A fitted model's guesses for real and hypothetical materials

ML-r2SCAN+rVV10 predicts that In(101) on Y2O3(110) (bixbyite structure) (remark: this method failed a lab check) has an interfacial cleavage energy of 0.88 J/m².

ML-r2SCAN+rVV10 predicts that Ta(110) on Ga2O3(100) (β-gallia structure) (remark: this method failed a lab check) has an interfacial cleavage energy of 2.00 J/m².

ML-r2SCAN+rVV10 gives Pd(111) on Ga-ended Ti2GaC(0001) (211 MAX structure) (remark: this method failed a lab check) an interfacial cleavage energy of 4.15 J/m².

ML-r2SCAN+rVV10 gives a Rh(001)/TaC(110) stack (remark: this method failed a lab check) an interfacial cleavage energy of 5.26 J/m².

ML-r2SCAN+rVV10 predicts that Ag(001) on BaF2(110) (fluorite structure) (remark: this method failed a lab check) has an interfacial cleavage energy of 0.37 J/m².

ML-r2SCAN+rVV10 predicts that Zn(0001) on LiCl(001) (rock salt structure) (remark: this method failed a lab check) has an interfacial cleavage energy of 0.28 J/m².

ML-r2SCAN+rVV10 predicts that a Sn(100)/β-gallia-type Ga2O3(100) stack (remark: this method failed a lab check) has an interfacial cleavage energy of 0.41 J/m².

ML-r2SCAN+rVV10 predicts that a Pt(111)/Al-terminated Ti2AlC(0001) stack (remark: this method failed a lab check) has an interfacial cleavage energy of 4.85 J/m².

ML-r2SCAN+rVV10 predicts that Ag(001) on LaB6(111) (calcium hexaboride structure) (remark: this method failed a lab check) has an interfacial cleavage energy of 1.38 J/m².

ML-r2SCAN+rVV10 predicts that an Os(0001)/Ta2B(101) stack (remark: this method failed a lab check) has an interfacial cleavage energy of 5.39 J/m².

ML-r2SCAN+rVV10 gives Cu(111) on RuSi(110) (caesium chloride structure) (remark: this method failed a lab check) an interfacial cleavage energy of 3.32 J/m².

ML-r2SCAN+rVV10 predicts that a Zr(0001)/ZrC(001) stack (remark: this method failed a lab check) has an interfacial cleavage energy of 3.16 J/m².

ML-r2SCAN+rVV10 predicts that Co(0001) on ScB2(10−11) (aluminium diboride structure) (remark: this method failed a lab check) has an interfacial cleavage energy of 3.67 J/m².

ML-r2SCAN+rVV10 gives an Ag(001)/SrF2(111) stack (remark: this method failed a lab check) an interfacial cleavage energy of 0.43 J/m².

ML-r2SCAN+rVV10 gives a Sr(111)/VN(001) stack (remark: this method failed a lab check) an interfacial cleavage energy of 1.33 J/m².

ML-r2SCAN+rVV10 predicts that Ni(111) on Nb2C(01−11) (anti-CdI2 structure) (remark: this method failed a lab check) has an interfacial cleavage energy of 4.18 J/m².

ML-r2SCAN+rVV10 gives an Ir(111)/ZnF2(100) stack (remark: this method failed a lab check) an interfacial cleavage energy of 0.68 J/m².

ML-r2SCAN+rVV10 gives Fe(110) on BaO-ended BaTiO3(001) (cubic perovskite structure) (remark: this method failed a lab check) an interfacial cleavage energy of 0.88 J/m².

ML-r2SCAN+rVV10 gives a Co(0001)/YB6(111) stack (remark: this method failed a lab check) an interfacial cleavage energy of 2.84 J/m².

ML-r2SCAN+rVV10 gives an AgMg(110)/N-terminated Ta2N(−12−11) stack (remark: this method failed a lab check) an interfacial cleavage energy of 2.14 J/m².

ML-r2SCAN+rVV10 predicts that Al(111) on VB(111) (CrB structure) (remark: this method failed a lab check) has an interfacial cleavage energy of 3.33 J/m².

ML-r2SCAN+rVV10 predicts that a Zr(0001)/MgWO4(−111) stack (remark: this method failed a lab check) has an interfacial cleavage energy of 2.84 J/m².

ML-r2SCAN+rVV10 gives a Sn(100)/LaOBr(001) stack (remark: this method failed a lab check) an interfacial cleavage energy of 0.26 J/m².

ML-r2SCAN+rVV10 predicts that a Ba(110)/WB(112) stack (remark: this method failed a lab check) has an interfacial cleavage energy of 2.05 J/m².

ML-r2SCAN+rVV10 predicts that a Pt(111)/MoSi2(110) stack (remark: this method failed a lab check) has an interfacial cleavage energy of 4.66 J/m².

ML-r2SCAN+rVV10 gives an Os(0001)/IrO2(100) stack (remark: this method failed a lab check) an interfacial cleavage energy of 3.37 J/m².

ML-r2SCAN+rVV10 predicts that a Nb(110)/Ti2N(101) stack (remark: this method failed a lab check) has an interfacial cleavage energy of 3.60 J/m².

ML-r2SCAN+rVV10 gives a Zr(0001)/TiO2-terminated BaTiO3(001) stack (remark: this method failed a lab check) an interfacial cleavage energy of 3.32 J/m².

ML-r2SCAN+rVV10 predicts that a TiAl(101)/Y2Si2O7(110) stack (remark: this method failed a lab check) has an interfacial cleavage energy of 1.25 J/m².

ML-r2SCAN+rVV10 gives Zn(0001) on W2B(101) (CuAl2 structure) (remark: this method failed a lab check) an interfacial cleavage energy of 3.20 J/m².

ML-r2SCAN+rVV10 predicts that an Au(111)/WC-terminated W2C(110) stack (remark: this method failed a lab check) has an interfacial cleavage energy of 2.93 J/m².

ML-r2SCAN+rVV10 gives Al3Sc(111) on Si3N4(0001) (β-silicon nitride structure) (remark: this method failed a lab check) an interfacial cleavage energy of 1.98 J/m².